Estimated by a model fitted to DFT

According to ML-predicted r2SCAN+rVV10, La-ended X1 oxyorthosilicate-structured La₂SiO₅ (010) covered by Ga (010) (remark: this method failed a lab check: a work of adhesion's change between two substrates) has an ideal work of separation of 0.97 J/m2.
According to ML-predicted r2SCAN+rVV10, MgMoN₂ (10-10) grown on SrZnO₂ (001) has an ideal work of separation of 1.15 J/m2.
At the ML-predicted r2SCAN+rVV10 level, Nb₃Pt (110) grown on Y₃TaO₇ (010) (remark: this method failed a lab check: work of separation) shows an ideal work of separation of 2.64 J/m2.
At the ML-predicted r2SCAN+rVV10 level, Pt (111) grown on NiB (110) shows an ideal work of separation of 3.62 J/m2.
According to ML-predicted r2SCAN+rVV10, Zr₃AlN (001) grown on PdCoO₂ (01-12) has an ideal work of separation of 3.51 J/m2.
At the ML-predicted r2SCAN+rVV10 level, BeO (10-10) grown on BeO₂H₂ (001) shows an ideal work of separation of 1.16 J/m2.
According to ML-predicted r2SCAN+rVV10, CoSn₂ (100) grown on PrCd (111) has an ideal work of separation of 2.34 J/m2.
At the ML-predicted r2SCAN+rVV10 level, Pt (110) grown on Mg₂GeO₄ (110) (remark: this method failed a lab check: work of separation) shows an ideal work of separation of 2.08 J/m2.
At the ML-predicted r2SCAN+rVV10 level, Fm-3m YSe(100) on P63/mmc Ti(0001) shows an ideal work of separation of 2.1 J/m2.
According to ML-predicted r2SCAN+rVV10, Ag₂O₃ (010) grown on WO₃ (001) has an ideal work of separation of 0.66 J/m2.
According to ML-predicted r2SCAN+rVV10, KCuO₂ (010) grown on TlCl (100) has an ideal work of separation of 0.49 J/m2.
At the ML-predicted r2SCAN+rVV10 level, Ti₅Se₄ (100) grown on RbNdO₂ (0001) (remark: this method failed a lab check: work of separation) shows an ideal work of separation of 0.35 J/m2.
At the ML-predicted r2SCAN+rVV10 level, MnO₂ (110) grown on Ba₃P₄ (110) shows an ideal work of separation of 1.53 J/m2.
According to ML-predicted r2SCAN+rVV10, Nb (110) grown on Ag₂BaGeS₄ (110) (remark: this method failed a lab check: work of separation) has an ideal work of separation of 2.26 J/m2.
At the ML-predicted r2SCAN+rVV10 level, ErMg (110) grown on GdTaO₄ (010) (remark: this method failed a lab check: work of separation) shows an ideal work of separation of 1.53 J/m2.
According to ML-predicted r2SCAN+rVV10, rock salt-structured TiN (110) covered by Pt (111) (remark: this method has passed no lab check, and failed one on pairs that react) has an ideal work of separation of 4.02 J/m2.
According to ML-predicted r2SCAN+rVV10, BaPd (010) grown on W₂B (101) has an ideal work of separation of 1.86 J/m2.
According to ML-predicted r2SCAN+rVV10, Ir₂Si (010) grown on CaMoO₄ (001) (remark: this method failed a lab check: work of separation) has an ideal work of separation of 0.92 J/m2.
According to ML-predicted r2SCAN+rVV10, AlB2-type YSi₂ (11-20) grown on SrCN₂ (01-12) (remark: this method failed a lab check: work of separation) has an ideal work of separation of 0.87 J/m2.
At the ML-predicted r2SCAN+rVV10 level, CuAu (001) grown on LaRh₂ (100) shows an ideal work of separation of 3.27 J/m2.
At the ML-predicted r2SCAN+rVV10 level, P4/mbm Ta3B2(100) on Pbam Ti9Se2(010) shows an ideal work of separation of 3 J/m2.
At the ML-predicted r2SCAN+rVV10 level, cubic NbN (100) grown on ThNi₂ (10-10) shows an ideal work of separation of 2.9 J/m2.
According to ML-predicted r2SCAN+rVV10, BaF₂ (111) grown on CdSnAs₂ (110) has an ideal work of separation of 0.31 J/m2.
According to ML-predicted r2SCAN+rVV10, Fm-3m BaF2(110) on Pnnm InS(010) has an ideal work of separation of 0.49 J/m2.